Estimated by a model fitted to DFT

Formula; Symmetry; System; Functional; Remark; Result
alpha-quartz SiO2; P3221; P on Si's site next to interstitial Li; ML-HSE06; shallow levels aren't counted; (2+/0) defect level above the top of the valence band 4.31 eV
monoclinic ZrO2; P21/c; Mg on Zr's site next to a vacancy of Zr; ML-predicted HSE06; shallow levels aren't counted; (0/2-) defect level above the top of the valence band 1.63 eV